Estimates for ideal, clean interfaces

Crystal, Theory, Remark, Work of separation W_sep [J/m²]
monoclinic TaSe3(10-1)/tetragonal YB4(100), surrogate r2SCAN+rVV10, -, 1.25
Fm-3m ZrC(100) on I4/mcm W5Si3(100), surrogate r2SCAN+rVV10, -, 3.28
hexagonal Ti(0001)/face-centered cubic Au(110), surrogate r2SCAN+rVV10, -, 4.06
B2 TmTl(110)/antifluorite Na2O(110), surrogate r2SCAN+rVV10, this method failed a lab check: work of separation, 1.94
Pm-3m MgAg(110) on P63/mmc Ti(0001), surrogate r2SCAN+rVV10, -, 2.83
Fm-3m SnTe(100) on R-3m B6As(10-11), surrogate r2SCAN+rVV10, -, 1.41
hexagonal Ti2AlC(0001)/hexagonal SrAg5(10-10), surrogate r2SCAN+rVV10, -, 2.82
rhombohedral CaCN2(01-12)/rhombohedral GeSb2Te4(0001), surrogate r2SCAN+rVV10, -, 0.32